# Output of a DFT surrogate for real and hypothetical materials

Crystal & Symmetry & Case & Functional & Remark & Result \\
\hline
triclinic Au8ZnY3(1 -1 0) slab & P-1, #2 & - & ML-RPBE & - & DFT-RPBE adsorption energy E_ads of O -0.53 eV \\
CaZrV2O8 & I-4m2 & Al on Zr's site, in the growth that favours it most & ML-r2SCAN with HSE06 band edges & further charges may be stable & defect formation energy with E_F halfway between the VBM and CBM 2.90 eV \\